The numbers that follow are not calculations or measurements: all are machine-learned estimates of what the specified method would give. Some random noise has been added.

At the ML-predicted r²SCAN level, the interfacial dopant segregation energy for HfGe2 on Si (001) with Ge at a site normally held by Si at the interface (remark: an idealized interface) is about -0.1 eV.
ML-predicted r²SCAN relaxed adhesion energy (work per area to split the interface, minimized over which surface keeps the impurity) for a layer of TiN (001) on a substrate of ThO2 (110) with 7.6 atoms of B per square nanometre sandwiched between them (remark: not checked against measurements): about 0.5 J m⁻².
ML-predicted r²SCAN | a film of K (110) on TiC (110) with 0.83 ML of O at the interface (remark: not checked against measurements) | relaxed work of separation | 1.5 J m⁻²
The ML-predicted r²SCAN data give the work of separation for the Al (111)/HfC (110) stack with Mg at 2/3 monolayer coverage between the layers (remark: not checked against measurements) as 1.3 J m⁻².
[ML-predicted HSE06] The trap binding energy (last interstitial only, all species neutral, positive if trapped) for interstitial Li held at a vacant site bordered by four As in substitutional positions in α-germanium is about 2.1 eV.
Checked the ML-predicted HSE06 pairwise binding energy for an added Ni atom on top of the layer with Bi at a site normally held by W as its nearest neighbour in WSe2 monolayer (remark: all defects neutral) and got about 2.1 eV.
In the case of Co (0001)/Al-terminated LiAlO2 (101) with 6.0 Cl atoms per square nanometre between film and substrate (remark: this method failed a lab check: a work of adhesion's change between two substrates), the interfacial work of separation from ML-predicted r2SCAN+rVV10 is 0.46 J m⁻².
The value we adopt for the ML-predicted r2SCAN+rVV10 relaxed separation work of Pd (111) in contact with baddeleyite-type ZrO2 (111) across an interface containing 6.1 atoms/nm² of N (remark: this method failed a lab check: a work of adhesion's change between two substrates) is about 0.30 J m⁻².
Estimated capture energy (drop in energy on adding one neutral interstitial to the neutral cluster) for the Hf_i defect held at a vacancy decorated with three P on adjacent substitutional sites in diamond cubic Si (ML-predicted HSE06): about 3.0 eV.
For reference, the ML-predicted r2SCAN+rVV10 film-substrate work of separation (including relaxation, with the impurity remaining on the surface where it is more stable) for Pt (001) in contact with ZrSiO4 (100) across an interface containing C at 0.87 monolayer coverage (remark: this method failed a lab check: a work of adhesion's change between two substrates) is 0.9 J m⁻².
When the Sn (100)/Ti-terminated Ti5Si3 (0001) stack with B at a coverage of 0.25 ML between the layers (remark: this method has passed no lab check, and failed one on pairs that react) is treated with ML-predicted r2SCAN+rVV10, the relaxed interfacial work of separation is about 2.0 J m⁻².
If you need the E_bind for neutral pair from neutral constituents (isolated defects minus complex) for Mg on Al's site next to interstitial W in α-Al2O3 (R-3c), ML-predicted HSE06 gives 6.52 eV.
The value we adopt for the ML-predicted r²SCAN energy of segregation (dopant at the optimal interface site minus dopant in the semiconductor) of the Nb3Au (relaxed from COD 1510254)/SiGe (001) heterointerface hosting the Pt interstitial (remark: an idealized interface) is about -2.2 eV.
For the binding energy of the complex (neutral defects, energy cost of separating the pair) of the O_Ge-Hf_Ge associate in Ge, ML-predicted HSE06 yields 3.3 eV.
The ML-predicted HSE06 binding energy of the complex for neutral pair from neutral constituents (positive = bound) for As on O's site next to H on O's site in cubic Sc2O3 (Ia-3) is about -0.4 eV.
